Machine-learning estimates, not calculations

monoclinic gallium sesquioxide, Hf_Ga–Cu_Ga complex by estimated DFT-HSE06 => binding energy (positive if they attract) (Cu_Ga(-1) + Hf_Ga(+1) → Cu_Ga–Hf_Ga(0)) 0.57 eV
2H-MoS2 [P63/mmc], Sr on Mo's site next to interstitial Be by ML-predicted DFT-HSE06 => binding energy (positive if they attract) (Sr_Mo(-2) + Be_i(+2) → Sr_Mo–Be_i(0)) 2.05 eV
low quartz (silicon(IV) oxide), V_Si–Nb_Si complex by estimated DFT-HSE06 => binding energy (positive if they attract) (between neutral defects) 4.75 eV
m-zirconium(IV) oxide, V_Zr–Sr_Zr complex by ML-DFT-HSE06 => binding energy (positive if they attract) (Sr_Zr(-2) + v_Zr(-2) → Sr_Zr–v_Zr(-4)) 0.74 eV
diamond cubic elemental silicon [No. 227], Na_i–S_Si complex by estimated DFT-HSE06 => binding energy (positive if they attract) (Fermi level at the valence band's top) -0.68 eV
cubic diamond (carbon), Ti_C–B_C complex by ML-DFT-HSE06 => binding energy (positive if they attract) (between neutral defects) 1.99 eV
zinc-blende gallium monophosphide [No. 216], Br_P–Al_Ga complex by ML-DFT-HSE06 => binding energy (positive if they attract) (between neutral defects) 0.24 eV
tungstenite (tungsten(IV) sulfide) [No. 194], Y_W–Ba_W complex by surrogate DFT-HSE06 => binding energy (positive if they attract) (Fermi level at the conduction band's bottom) -0.97 eV